At the ML-r2SCAN+rVV10 level, orthorhombic ZnAs(001) on a tetragonal CsN3(101) substrate (remark: this method failed a lab check) shows a W_sep of 0.42 J/m2.
At the ML-r2SCAN+rVV10 with HSE06 band edges level, tetragonal PaAs2(001) on orthorhombic AlO2H(100), lattice match 2 (remark: this method failed a lab check) shows an electron Schottky barrier of 4.23 eV.
According to ML-r2SCAN, BaRuSb (space group No. 189) has a plasma frequency of 2.14 eV.
At the ML-r2SCAN and r2SCAN+rVV10 level, hexagonal potassium antimonide shows a clamped-ion dielectric permittivity ε(∞) of 5.96.
At the ML-r2SCAN level, amorphous B10Co21Fe45P24 alloy (remark: a learned potential made the glass) shows a per-atom formation energy of -0.14 eV atom⁻¹.
At the ML-HSE06 with spin–orbit coupling level, the InxAl1−xAs (x = 0.75)/InxAl1−xAs (x = 0.5625) heterojunction on InP(110) (remark: this method failed a lab check) shows a valence band offset ΔE_v (positive if lower in In0.5625Al0.4375As) of 0.18 eV.
At the ML-r2SCAN+rVV10 level, the ZrSiTe/ML GaSe contact shows a W_ad (unrelaxed) of 0.25 J/m2.
At the ML-r2SCAN level, Cd in Ir at 900 K shows a free energy of solute segregation to grain boundaries of -0.78 eV.
At the ML-r2SCAN level, Ca6PtZn5 (space group No. 156) shows a bulk resistivity at room temperature of 35.9 μΩ-cm.
At the ML-r2SCAN level, MgAl3MoN5 (space group No. 20) shows an ε_s of 11.6.
According to ML-r2SCAN, Mg4Ga2Ir2Rh7Se4 (space group P-4) has a ΔH_f of -0.53 eV atom⁻¹.
At the ML model of the study of a defect (r2SCAN, against HSE06's band edges) level, F substituting for O (F_O) in magnesium orthotitanate (Mg2TiO4) (space group No. 91) (remark: further charges may be stable) shows an E_f(defect) at E_F = (E_V + E_C)/2 for the most favorable chemical potentials of -1.15 eV.